# Neural-network predictions for real and hypothetical materials (not simulated directly)

Calculations on CaSc6Zn10Ga5Pt2 in R3m, #160 with ML-r²SCAN yield an ω_p of 2.58 eV.

Calculations on CuMn3(PO4)4 in Pm, #6 with ML-r2SCAN+U yield an ω_p of 0.81 eV.

With ML-r²SCAN, we obtain for NbPd3Zn2 in P4/mmm an ω_p of 5.34 eV.

Calculations on La11Al2Zn9Pt6 in Imm2, #44 with ML-r²SCAN yield an ω_p of 2.38 eV.

With ML-r²SCAN, we obtain for Mg4MoIr5 in P4/mmm an ω_p of 6.00 eV.

With ML-r2SCAN+rVV10, we obtain for Sr2MnGaTe5 in Cmc21, #36 an ω_p of 1.17 eV.

With ML-r2SCAN+rVV10, we obtain for GeTeSe in Pmm2, #25 an ω_p of 2.93 eV.

With ML-r2SCAN+rVV10, we obtain for CrFeNiTe3 in C2/m, #12 an ω_p of 1.79 eV.

Calculations on TiRhPdCu in F-43m, #216 with ML-r²SCAN yield an ω_p of 3.23 eV.

Calculations on Hf4Be9Co3Ni2 in P-3m1, #164 with ML-r²SCAN yield an ω_p of 2.66 eV.

Calculations on Y4Sb2PSe in P2/m, #10 with ML-r2SCAN+rVV10 yield an ω_p of 3.65 eV.

Calculations on CaPtZn in Pnma, #62 with ML-r²SCAN yield an ω_p of 4.56 eV.

With ML-r²SCAN, we obtain for Ga4CoSb4Pt3 in Pm an ω_p of 3.61 eV.

With ML-r²SCAN, we obtain for YCaSi2 in P4/mmm, #123 an ω_p of 3.98 eV.

With ML-r²SCAN, we obtain for Y2FeAl in P4/mmm an ω_p of 3.78 eV.

With ML-r²SCAN, we obtain for Ba3Mn3As6P2 in C2/c an ω_p of 1.56 eV.